Estimates for ideal, clean interfaces

formula & functional & separation work [J/m^2] \\
\hline
P4/mmm MnIr(110) deposited on Pbcn Mo$_2$C(101) & ML-r2SCAN+rVV10 & 4.25 \\
P3$_1$21 GaAsO$_4$(01$\bar{1}$2) deposited on I4$_1$/a HfGeO$_4$(001) & ML-r2SCAN+rVV10 & 1.24 \\